Estimated by a model fitted to DFT

| crystal | theory | remark | work of separation [J/m²] |
|---|---|---|---|
| monoclinic TaSe3(001) covered by β-Ta2N(10-10) | ML-predicted r2SCAN+rVV10 | - | 2.15 |
| P4/mmm FePt(100) on Fm-3m Co2MnGa(110) | ML-predicted r2SCAN+rVV10 | - | 4.42 |
| film of Ca(001) on InTaO4(010) | ML-predicted r2SCAN+rVV10 | this method failed a lab check: a work of adhesion's change between two substrates | 2.67 |
| film of Ce(111) on Ni2B(112) | ML-predicted r2SCAN+rVV10 | this method has passed no lab check, and failed one on pairs that react | 3.83 |
| cubic RbAu(110) covered by chalcopyrite AgGaTe2(101) | ML-predicted r2SCAN+rVV10 | - | 0.54 |
| P4mm BaTiO3(100) on Im-3 IrP3(100) | ML-predicted r2SCAN+rVV10 | - | 1.13 |
| Fd-3m HfMo2(111) on R-3m Ge4As2Te7(0001) | ML-predicted r2SCAN+rVV10 | this method failed a lab check: work of separation | 3.29 |
| cubic MgAu(110) covered by pyrite-type CuS2(110) | ML-predicted r2SCAN+rVV10 | - | 1.44 |
| I4/mmm TiAl3(001) on Fd-3m Bi2Ir2O7(111) | ML-predicted r2SCAN+rVV10 | - | 3.63 |
| orthorhombic CsCuO(010) covered by trigonal Sb2Te(0001) | ML-predicted r2SCAN+rVV10 | this method failed a lab check: work of separation | 0.32 |
| pyrochlore La2Sn2O7(100) covered by tetragonal MnGa(001) | ML-predicted r2SCAN+rVV10 | this method failed a lab check: work of separation | 2.53 |
| cubic ThN(100) covered by tetragonal Ir3Si(001) | ML-predicted r2SCAN+rVV10 | - | 3.92 |
| tetragonal Ba4Sb2O(101) covered by hexagonal Tc(0001) | ML-predicted r2SCAN+rVV10 | this method failed a lab check: work of separation | 1.55 |
| hexagonal WC(10-11) covered by marcasite-type CuSe2(010) | ML-predicted r2SCAN+rVV10 | - | 2.72 |
| Fm-3m ThSe(100) on Ibam Ba2ZnAs2(010) | ML-predicted r2SCAN+rVV10 | this method failed a lab check: work of separation | 0.56 |
| CsCl-type NdCd(111) covered by cubic LaCd(111) | ML-predicted r2SCAN+rVV10 | - | 2.46 |
| film of Ce(001) on CoSi2(110) | ML-predicted r2SCAN+rVV10 | this method has passed no lab check, and failed one on pairs that react | 3.78 |
| orthorhombic Ag2SO4(011) covered by L21 Co2FeAl(110) | ML-predicted r2SCAN+rVV10 | this method failed a lab check: work of separation | 1.55 |
| Pn-3m Ag2O(100) on Fm-3m BaS(100) | ML-predicted r2SCAN+rVV10 | - | 1.76 |
| hexagonal Pt2Ge(10-10) covered by orthorhombic Ni2Ge(001) | ML-predicted r2SCAN+rVV10 | - | 3.48 |
| Pnma SrHfO3(101) on I4/mmm Ba2ZrO4(001) | ML-predicted r2SCAN+rVV10 | - | 2.75 |
| Pm-3m TiIr3(110) on Fm-3m Ag(110) | ML-predicted r2SCAN+rVV10 | - | 2.87 |
| film of Ca(111) on YAlO3(001) | ML-predicted r2SCAN+rVV10 | this method failed a lab check: a work of adhesion's change between two substrates | 1.15 |
| orthorhombic HfTe5(010) covered by hexagonal Pt2Si3(0001) | ML-predicted r2SCAN+rVV10 | - | 0.78 |